A fitted model's guesses for possibly hypothetical materials (not simulated directly).

compound & symmetry & theory & interband part of Im ε(ω) at a photon energy of 3 eV \\
\hline
Ti$_3$InMg$_2$S$_8$ & R$\bar{3}$m & ML-r²SCAN & 3.2 \\
Ca$_3$La$_4$O$_4$Te$_4$ & I$\bar{4}$2m & ML-r²SCAN & 1.5 \\
Au$_5$Ba$_3$ & Cmcm & ML-r²SCAN & 6.6 \\
Al$_2$Ni$_3$V & P4/mmm & ML-r²SCAN & 15 \\
Ta$_5$B$_2$P & I4/mcm & ML-r²SCAN & 16 \\
Bi$_3$RuSc$_2$ & P4/mmm & ML-r²SCAN & 15 \\
Ir$_4$TiZrHf$_2$C$_4$ & Pmm2 & ML-r²SCAN & 17 \\
BiAgCrY$_2$ & P4/mmm & ML-r²SCAN & 14 \\
CuYGeC & I$\bar{4}$3m & ML-r²SCAN & 10 \\
NiSrB & Pnma & ML-r²SCAN & 7.1 \\
Fe$_2$CeSb$_2$ & I4/mmm & ML-r²SCAN & 10 \\
AgAuCu$_4$ & F$\bar{4}$3m & ML-r²SCAN & 7.6 \\
Mn$_2$V & I4/mmm & ML-r²SCAN & 19 \\
CrThN3 & Pm-3m & ML-r²SCAN & 10 \\
RuCa$_2$N$_2$ & C2/m & ML-r²SCAN & 7.7 \\
Zr5Sb3Se & P63/mcm & ML-r²SCAN & 11 \\
Zn$_{11}$Ga$_2$ & Pm$\bar{3}$ & ML-r²SCAN & 15 \\
CuFe$_3$Al$_3$Ti$_{12}$Ba$_5$ & C2/m & ML-r²SCAN & 14 \\
AlPd$_7$P$_2$Te$_2$ & I4/mmm & ML-r²SCAN & 9 \\
LaIr2Zn2B & P4/mmm & ML-r²SCAN & 13 \\
Al$_4$Au$_3$MgY$_2$ & P$\bar{4}$m2 & ML-r²SCAN & 12 \\
Pd$_2$Ag$_7$Mn$_5$Zr$_4$ & Cmm2 & ML-r²SCAN & 12 \\
Al$_2$NbZn & P4/mmm & ML-r²SCAN & 13 \\
Bi$_3$Ag$_8$Ca & P3m1 & ML-r²SCAN & 13 \\